Estimated by a model fitted to DFT

surrogate r2SCAN meta-GGA predicts that vacancy-mediated Co diffusion on the Si sublattice in 3C-carborundum (net charge 0) has a migration barrier of 4.23 eV.
ML-r2SCAN meta-GGA predicts that Br migration by the vacancy mechanism in TiO2 [I41/amd] (anatase, on O's site, paired with a vacancy of O, charge +3) has a migration barrier of 1.94 eV.
ML-r2SCAN meta-GGA gives interstitial I diffusion in bixbyite yttrium sesquioxide (singly negative) a migration barrier of 1.45 eV.
estimated r2SCAN meta-GGA gives interstitial N diffusion in monoclinic hafnium(IV) oxide (triply positive) a migration barrier of 1.93 eV.